# Machine-learning estimates

β-AlGaO3/β-Ga2O3 on β-In0.25Ga1.75O3(−201) by an ML model of a dielectric-dependent hybrid + SOC (remark: this method failed a lab check) -> conduction band lineup (β-Ga2O3 measured from β-AlGaO3) -0.8 eV
AlAsSb (Sb fraction 0.3125)/InGaAs (In fraction 0.5) interface, strained to MgS (001) by ML-HSE06 + SOC (remark: this method failed a lab check) -> conduction band lineup (In0.5Ga0.5As measured from AlAs0.6875Sb0.3125) -0.3 eV